This document contains no calculations or measurements, only machine-learned estimates of what each named method would give. Some random noise has been added.

The short answer is that the ML-HSE06 binding energy of the complex (neutral defects, positive means attraction) for Co(i)–Ti(i) in rhombohedral AlLaO3 (R-3c) is about 0.62 eV.
Method: ML-HSE06; property: E_bind for neutral defects (energy released on pairing); structure: a F–Pd defect pair (F_O–Pd_Mg) in magnesium oxide (Fm-3m, #225); value: 2.7 eV.
For reference, the ML-HSE06 binding energy Eb for neutral defects (positive = bound) for the Cd-N pair (Cd_Zn–N_O) in wurtzite zinc oxide is about 0.0 eV.
ML-HSE06 puts the complex binding energy (neutral pair from neutral constituents, isolated defects minus complex) for a pair made of Na on the Si site and the vanadium interstitial in zinc-blende SiGe (ordered alloy structure) at 2.5 eV.
ML-r²SCAN predicts the interfacial segregation energy for substitutional Be at the interface of Si (110) with an overlayer of Ni2Ga3 (remark: an idealized interface) to be -1.62 eV.
The value we adopt for the ML-r²SCAN relaxed film-substrate work of separation of the interface between Au (111) and TaSi2 (11-21) (C40 type) containing Al at a dose of 2.6e14 cm^-2 (remark: not checked against measurements) is 1.89 J/m2.
[ML-HSE06] The binding energy Eb (positive if bound) for neutral defects for a defect pair of a C interstitial and a F interstitial in tetragonal SnO is 1.1 eV.
Turning to the CuAu (101)/YB6 (111) (calcium hexaboride type) junction incorporating 6.1 atoms/nm² of Zr (remark: this method has passed no lab check, and failed one on pairs that react), the ML-r2SCAN+rVV10 work of separation amounts to about 2.9 J/m2.
Property: binding energy (positive if they attract) (between neutral defects); system: the Al–Li complex (Al_i–Li_i) in B1 magnesium oxide; ML-HSE06 value: about 1.0 eV.
Entry for Al (001) on TaSi2 (11-21) (C40 type) with 1/3 ML of B where the two meet (remark: not checked against measurements): ML-r²SCAN relaxed work of adhesion = 1.9 J/m2.
Using ML-HSE06, we find that the binding energy of the complex for neutral pair from neutral constituents (positive if bound) for a defect pair of an Au dopant on a Ge site and a Se dopant on a Si site in zinc-blende SiGe (ordered alloy) is 1.5 eV.
For reference, the ML-HSE06 binding energy (positive if they attract) (between neutral defects) for a complex of a substitutional Pd dopant and a substitutional vanadium dopant in Si is 1.9 eV.
In the ML-HSE06 description of a complex of the Na interstitial and the Cu interstitial in germanium, the pair binding energy (positive = bound) for neutral defects is 0.8 eV.
ML-HSE06 predicts the complex binding energy (neutral pair from neutral constituents, > 0 is attractive) for Bi on Si's site next to Pd on Si's site in zinc-blende SiGe (F-43m, an ordered alloy) to be 1.15 eV.
